ML estimates (not first-principles results)

Task: estimate the ML model of a learned potential result for amorphous Ge20Si25Te55.
Answer: mass per unit volume 4.57 g cm⁻³